Estimates, from a fitted model

For each compound: ML-estimated Debye θ [kelvin]; ML-estimated thermal conductivity [W m⁻¹ K⁻¹]; ML-estimated elastic modulus E [GPa]; ML-estimated heat of formation [eV/atom]
YFe2SiGe: 409 8.5 166 -0.60
Cs6Nb4Cu5O18: 253 1.54 58 -2.07
titanium germanide TiGe: 473 7.8 196 -0.68
FeHg: 211 19.8 97 0.17
Al-Ga-Co-Ni compound Al$_{0.9494}$Ga$_{0.0606}$Co$_{0.495}$Ni$_{0.495}$ (Pm$\bar{3}$m): 536 42.6 215 -0.59
Al-V-Ir compound AlVIr$_2$: 364 13.5 322 -0.64
NiNaCl₃: 229 1.49 28.4 -1.44
I4/mmm BaNi2Sb2: 205 14.8 63 -0.60
Pd₅In₂Dy: 252 28.4 132 -0.75
Mg-Ni-Al compound MgNi$_4$Al$_2$: 455 38.9 175 -0.46
calcium yttrium bismuth oxide Ca$_3$YBi$_4$O$_{12}$: 342 1.19 119 -2.19
LaPt2P0.2Ge1.8: 229 9.7 108 -0.98
iron cobalt telluride Fe$_{0.95}$Co$_{0.05}$Te$_{0.92}$: 197 2.50 53 -0.14
V$_3$Sn$_3$B$_{10}$Ir$_8$Rh$_6$: 351 6.9 257 -0.40
niobium lead selenide NbPbSe$_2$: 162 6.3 60 -0.82
manganese scandium silicide Mn$_2$ScSi$_2$: 549 18.0 216 -0.59
Rh2C: 378 19.2 222 0.02
P4/nmm LaAlTeSeO: 215 1.81 61 -2.21
Sb2TeC: 180 2.72 43.1 0.32
Al-Os compound AlOs$_2$: 400 29.7 352 -0.23
AsCaPSi: 324 5.1 73 -0.76
copper antimonide CuSb$_{12}$: 191 10.6 56 0.01
Lu$_9$In$_3$Si$_2$S$_{22}$: 266 1.01 85 -1.69
sodium nickel cobalt oxide Na$_{0.6}$Ni$_{0.1}$Co$_{0.9}$O$_2$: 399 5.6 100 -1.45